ML-r2SCAN+rVV10 predicts that the (11-20) surface of gallium aluminum selenide (Ga3AlSe4) (P63mc) has a VBM depth below vacuum of 5.58 eV.